Task: estimate the ML-HSE06+SOC result for AlP0.25Sb0.75/In0.0625Al0.9375As on InAs(110) (remark: this method failed a lab check).
Answer: conduction band offset (second layer relative to the first layer) -0.37 eV

Q: What does ML-HSE06+SOC give for the AlAs$_{0.4375}$Sb$_{0.5625}$/Hg$_{0.25}$Zn$_{0.375}$Mg$_{0.375}$S$_{0.0625}$Se$_{0.9375}$ heterojunction on a (001) InP substrate (remark: this method failed a lab check)?
A: The conduction band offset (second layer relative to the first layer) is -0.79 eV.

Q: What does ML-HSE06+SOC give for In0.25Ga0.75As/In0.6875Ga0.3125P on InP(110) (remark: this method failed a lab check)?
A: The conduction band offset (second layer relative to the first layer) is 0.29 eV.

Task: estimate the ML-HSE06+SOC result for the Hg$_{0.5}$Cd$_{0.5}$S/Hg$_{0.6875}$Mg$_{0.3125}$S heterojunction on a (001) InP substrate (remark: this method failed a lab check).
Answer: conduction band offset (second layer relative to the first layer) 0.11 eV

Q: What does ML-HSE06+SOC give for GaAs0.375P0.625/In0.4375Al0.5625As on GaAs(001) (remark: this method failed a lab check)?
A: The conduction band offset (second layer relative to the first layer) is -0.03 eV.

Task: estimate the ML-HSE06+SOC result for the In$_{0.8125}$Ga$_{0.1875}$As/InAs$_{0.75}$P$_{0.25}$ heterojunction on a (001) InP substrate (remark: this method failed a lab check).
Answer: conduction band offset (second layer relative to the first layer) 0.08 eV

Q: What does ML-HSE06+SOC give for the Al$_{0.0625}$Ga$_{0.9375}$As/Al$_{0.4375}$Ga$_{0.5625}$As heterojunction on a (001) GaAs substrate (remark: this method failed a lab check)?
A: The conduction band offset (second layer relative to the first layer) is 0.33 eV.

Task: estimate the ML-HSE06+SOC result for Al0.5Ga0.5N/In0.0625Al0.9375N on GaN(0001) (remark: this method failed a lab check).
Answer: conduction band offset (second layer relative to the first layer) 0.40 eV